At the ML-hybrid DFT (HSE06) level, the (2-1-13) surface of Sr6BiRh(BO3)6 (R-3) (from the bulk band edges) shows an ionization potential (IP) of 6.0 eV.